Formula, Theory, Remark, Dens. [g/cm^3]
amorphous (WO3)0.736(SiO2)0.228(K2O)0.036, ML-r²SCAN+rVV10, a learned potential made the glass, 4.7
"melt-quenched amorphous SiBaAlBON (13.1 at.% Si, 13.1 at.% Ba, 11.4 at.% Al, 6.1 at.% B, 37.1 at.% O and 19.1 at.% N)", ML-r²SCAN+rVV10, a learned potential made the glass, 3.8